ML estimates (not calculations):

La<sub>7</sub>Th<sub>2</sub> (#162) by ML-DFT (r2SCAN) → unscreened plasma frequency 3.10 eV
CuPt<sub>14</sub>Ti (#147) by ML-DFT (r2SCAN) → unscreened plasma frequency 4.13 eV
Co9Ga8Sb2 (P4/mmm) by ML-DFT (r2SCAN) → unscreened plasma frequency 3.55 eV
BaBi<sub>4</sub>In<sub>3</sub> (#12) by ML-r²SCAN+rVV10 → unscreened plasma frequency 4.16 eV
Al<sub>2</sub>Ba<sub>8</sub>Ca<sub>3</sub>Fe<sub>2</sub>Si<sub>2</sub> (#5) by ML-DFT (r2SCAN) → unscreened plasma frequency 1.07 eV
B<sub>2</sub>CoTa<sub>2</sub> (#127) by ML-DFT (r2SCAN) → unscreened plasma frequency 3.12 eV
YRhPd2B (P4/mmm) by ML-DFT (r2SCAN) → unscreened plasma frequency 3.87 eV
In<sub>5</sub>O<sub>12</sub>Ta<sub>4</sub> (#216) by ML-r²SCAN+U → unscreened plasma frequency 1.28 eV
PtMgAg (Pnma) by ML-DFT (r2SCAN) → unscreened plasma frequency 6.00 eV
InPd<sub>5</sub>Sc<sub>6</sub> (#71) by ML-DFT (r2SCAN) → unscreened plasma frequency 4.70 eV
GaRhRu<sub>2</sub>Sc<sub>4</sub> (#166) by ML-DFT (r2SCAN) → unscreened plasma frequency 4.23 eV
BaGe<sub>3</sub>Ir<sub>3</sub>K (#147) by ML-DFT (r2SCAN) → unscreened plasma frequency 2.50 eV
Au<sub>13</sub>In<sub>6</sub>MgPu<sub>3</sub>Y (#6) by ML-DFT (r2SCAN) → unscreened plasma frequency 2.85 eV
La<sub>5</sub>Rh<sub>2</sub>W (#12) by ML-DFT (r2SCAN) → unscreened plasma frequency 2.37 eV
InRu<sub>2</sub>Si (#123) by ML-DFT (r2SCAN) → unscreened plasma frequency 6.05 eV
AgSn<sub>3</sub>Y<sub>3</sub>Zn<sub>2</sub> (#4) by ML-DFT (r2SCAN) → unscreened plasma frequency 1.62 eV